Surrogate-model predictions

When rhombohedral LiRhO₂(101̄4) deposited on hexagonal BN(0001) is calculated with surrogate r2SCAN+rVV10, the ideal work of separation (W_sep) is 0.69 J/m².

We ran surrogate r2SCAN+rVV10 on cubic Al(100) deposited on tetragonal Ta₂Se(001) and found that its ideal work of separation (W_sep) is 0.5 J/m².

When hexagonal AlTi₄N₃(0001) deposited on orthorhombic CaPtO₃(110) is calculated with surrogate r2SCAN+rVV10 (remark: this method failed a lab check: work of separation), the ideal work of separation (W_sep) is 7.15 J/m².

We ran surrogate r2SCAN+rVV10 on tetragonal PrSF(001) deposited on trigonal CaMg₂Sb₂(0001) and found that its ideal work of separation (W_sep) is 0.71 J/m².

We ran surrogate r2SCAN+rVV10 on wurtzite-type AlN(101̄0) with a Cu(111) overlayer (remark: this method failed its lab check) and found that its separation work is 2.09 J/m².

When monoclinic Ni₃Sn₄(201̄) deposited on orthorhombic ZrTe₅(010) is calculated with surrogate r2SCAN+rVV10, the ideal work of separation (W_sep) is 0.75 J/m².

We ran surrogate r2SCAN+rVV10 on tetragonal FePt(100) deposited on hexagonal YCu₅(101̄0) and found that its ideal work of separation (W_sep) is 3.63 J/m².

We ran surrogate r2SCAN+rVV10 on P-6m2 MoP(10-11) on I4/mmm La2BiO2(101) and found that its ideal work of separation (W_sep) is 1.74 J/m².

When cubic TiRu(100) deposited on tetragonal TiAl(110) is calculated with surrogate r2SCAN+rVV10, the ideal work of separation (W_sep) is 5.03 J/m².

We ran surrogate r2SCAN+rVV10 on P63/mmc PtSn(10-10) on Fm-3m CoSi2(111) and found that its ideal work of separation (W_sep) is 1.87 J/m².

When I41/amd Sn(101) on F-43m GaAs(110) is calculated with surrogate r2SCAN+rVV10 (remark: this method failed a lab check: work of separation), the ideal work of separation (W_sep) is 0.83 J/m².

When P4/mbm Mo3B2(110) on Fm-3m SrS(100) is calculated with surrogate r2SCAN+rVV10 (remark: this method failed a lab check: work of separation), the ideal work of separation (W_sep) is 1.2 J/m².

We ran surrogate r2SCAN+rVV10 on Pm-3m HoTl(110) on P42/mnm CoGa3(100) and found that its ideal work of separation (W_sep) is 2.26 J/m².

We ran surrogate r2SCAN+rVV10 on cubic Rh(100) deposited on tetragonal WSi₂(101) and found that its ideal work of separation (W_sep) is 5.03 J/m².

We ran surrogate r2SCAN+rVV10 on orthorhombic Nb₃B₄(001) deposited on tetragonal RuO₂(100) and found that its ideal work of separation (W_sep) is 4.83 J/m².

We ran surrogate r2SCAN+rVV10 on I4/mmm Y2BiO2(001) on Pm-3m LiTl(100) and found that its ideal work of separation (W_sep) is 1.79 J/m².